Estimates for ideal, clean interfaces

formula  functional  remark  result
Mn5Si3-type Y5Si3(0001) on rhombohedral KDyS2(0001)  ML-predicted r2SCAN+rVV10  this method failed a lab check: work of separation  interface separation energy 1.2 J/m^2
cubic TiRu(110) on anti-bixbyite Mg3P2(110)  ML-predicted r2SCAN+rVV10  this method failed a lab check: work of separation  interface separation energy 2.7 J/m^2
Pm-3m Ti3AlN(110) on P-3m1 Ag2F(01-11)  ML-predicted r2SCAN+rVV10  -  interface separation energy 3.7 J/m^2
orthorhombic Nb2C(100) on orthorhombic AlO2H(100)  ML-predicted r2SCAN+rVV10  this method failed a lab check: work of separation  interface separation energy 1.1 J/m^2
Pnma PdGe(011) on P63/mmc Nb2AlC(0001)  ML-predicted r2SCAN+rVV10  -  interface separation energy 3.6 J/m^2
cubic CsF(100) on rock-salt LiH(100)  ML-predicted r2SCAN+rVV10  -  interface separation energy 0.3 J/m^2
Au(001) on a Ta2Si(112) (CuAl2 type) substrate  ML-predicted r2SCAN+rVV10  this method has passed no lab check, and failed one on pairs that react  work of interfacial separation per unit area 3.4 J/m^2
cubic V3Si(100) on rock-salt NaI(110)  ML-predicted r2SCAN+rVV10  this method failed a lab check: work of separation  interface separation energy 0.8 J/m^2
P4/mmm TaRu(110) on Fm-3m TbAs(100)  ML-predicted r2SCAN+rVV10  -  interface separation energy 2.6 J/m^2
tetragonal Ta2Ni(110) on B2 VTc(111)  ML-predicted r2SCAN+rVV10  -  interface separation energy 5.3 J/m^2
Au(111) on a NaCl(110) (rock salt type) substrate  ML-predicted r2SCAN+rVV10  this method failed a lab check: a work of adhesion's change between two substrates  work of interfacial separation per unit area 0.5 J/m^2
anti-ThCr2Si2-type Gd2BiO2(001) on tetragonal Cr5B3(101)  ML-predicted r2SCAN+rVV10  -  interface separation energy 3.4 J/m^2